Estimates, from a fitted model

For each compound: ML-estimated T_m [K]; ML-estimated highest phonon frequency [cm-1]; ML-estimated Knoop hardness [GPa]
selenium hexafluoride (SeF6): 154 836 0.9
Gd3O12Tl5: 1699 593 5.9
AlCrMnTe4: 1122 317 2.1
Cs3In3Mo2O12: 1320 883 4.2
La2Zn: 968 120 1.1
Au17Y2: 1355 163 2.1
SiSnS3: 942 596 1.2
As8Se9: 597 271 0.49
Li7Tl2: 697 369 0.77
Dy6MgSe14Sn2: 1468 265 3.4
InTe4: 773 169 0.79
BaHO7ScSi2: 1620 1646 7.2
MgSbAu: 1109 189 2.8
O5Sn2Zn (Cmcm): 1861 767 7.6
La26Ru8In9: 1069 175 2.6
Br4Cs: 487 240 0.38